Values estimated by a neural network for real and hypothetical materials.

At the ML-r2SCAN level, Cs<sub>3</sub>YAc<sub>2</sub>O<sub>6</sub> [C2/m] (evaluated at temperature T = 300 K) shows an isotopically pure lattice thermal conductivity of 2.32 W/(m K).
According to ML-r²SCAN with HSE06 band edges, the interface between Ti<sub>3</sub>Ga and AlGaN<sub>2</sub>(0001) (remark: this method failed a lab check) has an electron barrier of 1.12 eV.
At the ML-r²SCAN+rVV10 level, GaS monolayer/RuAl(110) shows a unrelaxed work of separation of 1.20 J/m².
According to ML-r2SCAN, Te<sub>0.56</sub>Si<sub>0.31</sub>Se<sub>0.13</sub> glass (remark: a learned potential made the glass) has a static dielectric constant of 9.8.